Estimates, from a fitted model

For each compound: ML-estimated atomic volume [Å³ per atom]; ML-estimated Debye temperature Θ_D [K]; ML-estimated formation enthalpy [eV/atom]; ML-estimated thermal conductivity k [W/m·K]; ML-estimated CTE [10⁻⁶/K]
Ba11 Ge4 N6 | 28, 190, -0.72, 0.95, 16.0
Ba2 Ca1 In2 O6 | 16.2, 330, -2.5, 2.32, 12.5
H1 K3 O2 | 18.1, 270, -1.5, 2.16, 26.9
Ca1 F4 K2 Na1 | 17.2, 360, -3.1, 5.8, 30.3
YbFe4Ga3O10 | 11.2, 460, -2.1, 4.83, 7.2
C4 Cd1 Hg1 O4 S4 | 19.0, 190, -0.60, 1.39, 20.0
Cl1 F6 K3 (P2₁/c, no. 14) | 17.5, 230, -2.1, 0.88, 40.5
Pd3 Si1 Tb1 | 16.6, 260, -0.9, 12.2, 12.2
Zr0.06Ti1.94AlC0.44N0.44 | 13.7, 700, -0.9, 28.5, 8.3
Ag1 Li3 O4 Si1 | 10.6, 490, -2.3, 2.24, 13.9
Ge1 K1 Se4 Yb1 | 28, 170, -1.2, 0.95, 18.7
B5 O15 Sr3 Y3 | 12.3, 480, -3.3, 2.70, 9.4
Er1 Mg2 Mn1 | 22, 280, -0.04, 16.2, 16.4
Cs1 F6 K1 Sn1 | 18.0, 210, -3.0, 1.55, 27.9
Cs2TaGe2O9 | 17.5, 300, -2.2, 1.35, 12.5
Cd₂H₁₈C₃I₇N₉ | 16.8, 160, -0.29, 0.86, 27.2
Tm5Ta5O17 | 12.3, 390, -3.4, 2.43, 7.7
I22 Mo5 O4 | 34, 110, -0.50, 0.80, 29.1
Al1 Cs1 O12 V4 | 15.6, 380, -2.5, 2.16, 9.5
Cl2 H4 Mo1 O4 | 13.7, 240, -1.2, 1.70, 29.1
ErNa3As2 | 23, 280, -0.9, 1.88, 22.9
I2 O3 Ru2 Te1 | 21, 200, -0.79, 2.87, 13.5
Cu₀.₁₈HfSe₁.₉₆S₀.₀₄ | 24, 210, -1.4, 1.26, 10.0
In3 Li8 P6 Rb1 | 19.2, 390, -0.69, 2.86, 18.0